| formula | symmetry | functional | electron band mass [m₀] |
|---|---|---|---|
| AgCl8Na4V | P-1, #2 | ML-r²SCAN+U+rVV10 | 20.0 |
| Cd2HfMnO6 | C2/m, #12 | ML-r²SCAN+U | 1.09 |
| Cs2Hg3S4 | Ibam | ML-r2SCAN meta-GGA | 0.34 |
| CaMgO11Pb2Ta2 | P-1, #2 | ML-HSE06 with spin-orbit coupling where it matters, over all directions | 0.58 |
| K2CeAcSe4 | P2/m | ML-r²SCAN+rVV10 | 24.7 |
| AsCe2NbO21W2Y4 | P1, #1 | ML-r2SCAN meta-GGA | 42 |
| Ag5Ba2Ra3S15Tb5 | P21/c, #14 | ML-r²SCAN+rVV10 | 0.73 |
| Ca3O7Sn2 | Cmcm, #63 | ML-r²SCAN+rVV10 | 0.41 |
| Ra2CaGe4B2O14 | I-42m | ML-r2SCAN meta-GGA | 0.46 |
| Br2CdH8N8Si4 | P21/c, #14 | ML-r²SCAN+rVV10 | 0.51 |
| Li2CaSiO4 (lithium calcium silicate) | P1, #1 | ML-r2SCAN meta-GGA | 0.57 |
| Ag2Cd3In2S10Zn3 | Pmma, #51 | ML-r2SCAN meta-GGA | 0.182 |